{"formula": "V2WO8", "sg": "P21212", "xc": "ML-r2SCAN+rVV10", "hole effective mass m_p* [m_0]": 3.5}
{"formula": "HgInUCl6", "sg": "R3", "xc": "ML-r2SCAN+rVV10", "hole effective mass m_p* [m_0]": 4.4}